- Ru3Sc electrode on a-Al2O3: ML-r2SCAN (remark: a learned potential made the glass) work of separation W_sep without relaxation 2.92 J m⁻²
- Sn3Pt electrode on a-ZrO2, with 4.5 O/nm² at the interface: ML-r2SCAN (remark: a learned potential made the glass) work of separation W_sep without relaxation 2.47 J m⁻²
- Tc3Cu electrode on a-HfO2, with 2 O/nm² at the interface: ML-r2SCAN (remark: a learned potential made the glass) work of separation W_sep without relaxation 2.47 J m⁻²
- crystalline TiWPd2 electrode on a-HfO2, with 7 O/nm² at the interface: ML-r2SCAN (remark: a learned potential made the glass) work of separation W_sep without relaxation 3.54 J m⁻²
- Sr3Bi on amorphous SiO2: ML-r2SCAN (remark: a learned potential made the glass) work of separation W_sep without relaxation 2.63 J m⁻²
- Zn3Cd electrode on a-ZrO2, with 2 O/nm² at the interface: ML-r2SCAN (remark: a learned potential made the glass) work of separation W_sep without relaxation 1.97 J m⁻²
- Sr3Sn electrode on a-Al2O3: ML-r2SCAN (remark: a learned potential made the glass) work of separation W_sep without relaxation 2.36 J m⁻²
- Cr3Ti electrode on a-SiO2: ML-r2SCAN (remark: a learned potential made the glass) work of separation W_sep without relaxation 2.38 J m⁻²
- Hf3Ni electrode on a-ZrO2, with 7 O/nm² at the interface: ML-r2SCAN (remark: a learned potential made the glass) work of separation W_sep without relaxation 3.79 J m⁻²
- CaIn electrode on a-ZrO2: ML-r2SCAN (remark: a learned potential made the glass) work of separation W_sep without relaxation 2.73 J m⁻²
- NiTi on amorphous ZrO2 with 4.5 O/nm² between them: ML-r2SCAN (remark: a learned potential made the glass) work of separation W_sep without relaxation 4.03 J m⁻²
- crystalline Zr3MoN4 on amorphous HfO2: ML-r2SCAN (remark: a learned potential made the glass) work of separation W_sep without relaxation 2.35 J m⁻²
- SbY electrode on a-SiO2: ML-r2SCAN (remark: a learned potential made the glass) work of separation W_sep without relaxation 0.97 J m⁻²
- crystalline TaTiN2 on amorphous HfO2 with 2 O/nm² between them: ML-r2SCAN (remark: a learned potential made the glass) work of separation W_sep without relaxation 3.55 J m⁻²
- crystalline NbAlC2 on amorphous HfSiO4 with 7 O/nm² between them: ML-r2SCAN (remark: a learned potential made the glass) work of separation W_sep without relaxation 1.79 J m⁻²
- Y3Zr electrode on a-HfO2: ML-r2SCAN (remark: a learned potential made the glass) work of separation W_sep without relaxation 3.88 J m⁻²
- OsZr electrode on a-SiO2: ML-r2SCAN (remark: a learned potential made the glass) work of separation W_sep without relaxation 2.28 J m⁻²
- Ta3Zr electrode on a-Al2O3: ML-r2SCAN (remark: a learned potential made the glass) work of separation W_sep without relaxation 3.30 J m⁻²
- Zr3Ga electrode on a-HfSiO4: ML-r2SCAN (remark: a learned potential made the glass) work of separation W_sep without relaxation 2.25 J m⁻²
- Ba3Ti electrode on a-Al2O3, with 7 O/nm² at the interface: ML-r2SCAN (remark: a learned potential made the glass) work of separation W_sep without relaxation 2.34 J m⁻²
- OsMg3 electrode on a-Al2O3: ML-r2SCAN (remark: a learned potential made the glass) work of separation W_sep without relaxation 1.71 J m⁻²
- Pb3Ni electrode on a-Al2O3: ML-r2SCAN (remark: a learned potential made the glass) work of separation W_sep without relaxation 0.21 J m⁻²
- crystalline Zr3ScN4 on amorphous Al2O3 with 7 O/nm² between them: ML-r2SCAN (remark: a learned potential made the glass) work of separation W_sep without relaxation 4.13 J m⁻²
- crystalline CrMo electrode on a-Al2O3, with 7 O/nm² at the interface: ML-r2SCAN (remark: a learned potential made the glass) work of separation W_sep without relaxation 1.45 J m⁻²